Rough figures, taken from calculations and perturbed at random.

For C at film void site 3 (neighbors Ti ×1, Si ×3) in a-Ti₀.₅₀Si₀.₅₀/Si contact stack sample #1, the approximate r2SCAN (VASP, relaxed, k points: 4) E_seg relative to the bulk is 0.1 eV.
The approximate hybrid DFT (HSE06) result for the peak energy of the highest guest-atom jump of N migration by the vacancy mechanism in HfO2 (Pca21, polar orthorhombic, on O's site, paired with a vacancy of O, charge +1) is about 0.68 eV.
Question: For Mg on Zr's site next to Y on Zr's site in monoclinic ZrO2 (P21/c), what is the lowest energy found at a separation of 4.56 Å relative to the nearest-neighbor pair (charge state -3) in approximate DFT (r2SCAN)? Answer: about -0.01 eV.
As for an interfacial Ge impurity occupying the Al, Ga or In site in the In₀.₅Al₀.₅P-on-In₀.₅Ga₀.₅P(001) heterostructure (at a coverage of 1.55 × 10¹⁴ atoms cm⁻²), the ΔE_seg (In₀.₅Al₀.₅P bulk → interface) with approximate hybrid DFT (HSE06) comes out at -0.04 eV.
Within approximate hybrid DFT (HSE06), the (2+/0) transition level below the conduction band for a complex of interstitial fluorine and a phosphorus atom occupying a germanium lattice site in zinc blende SiGe (ordered alloy) (remark: P_Ge–F_i(+2) can rearrange into a lower defect; at or just beyond a band edge in HSE06) comes to 1.2 eV.
The entry for B in place of Al or Ga at the interface of Al0.25Ga0.75N on GaN(0001) (2.85×10¹⁴ per cm²) records the approximate DFT (r2SCAN) ΔE for solute transfer (bulk GaN → bulk Al₀.₂₅Ga₀.₇₅N) as 0.1 eV.
The work of separation W_sep without relaxation obtained with approximate DFT (r2SCAN) for the Al₃Sr/amorphous HfSiO₄ interface (remark: a learned potential made the glass) is about 1.71 J m⁻².
In approximate hybrid DFT (HSE06), the E_mig within the (0 0 1) plane associated with interstitial chromium diffusion in 4H-SiC (charge state +1, unpaired electrons: 1) (remark: If the spin changes on the way, to 3 unpaired electrons, the barrier in r2SCAN could be as low as 3.01 eV; If the spin changes on the way, to 3 unpaired electrons, the barrier in HSE06 could be as low as 3.01 eV; If the spin changes on the way, to 5 unpaired electrons, the barrier in r2SCAN in the smaller cell could be as low as 3.12 eV) is 3.91 eV.
Density functional theory with approximate DFT (r2SCAN) puts the binding energy of the complex (Cl_O[+] + S_O[0] → (Cl_O–S_O)[+], isolated defects minus complex) for a complex of a sulfur atom occupying an oxygen lattice site and a chlorine atom occupying an oxygen lattice site in β-Ga₂O₃ (C2/m, no. 12) at -0.27 eV.
Result for Ag₃Sn(001) [Pmmn] deposited on HfS₂(0001) [P3̄m1] (remark: this method failed a lab check: a barrier's change between two metals on one substrate), approximate r2SCAN+rVV10 with HSE06 band edges level, φBn: -0.05 eV.
For reference, the approximate r2SCAN+rVV10 with HSE06 band edges hole barrier from CdPSe₃ into MoTe₂ for 1L-MoTe₂/1L-CdPSe₃ (remark: this method failed a lab check: barrier for holes) is about -1.23 eV.
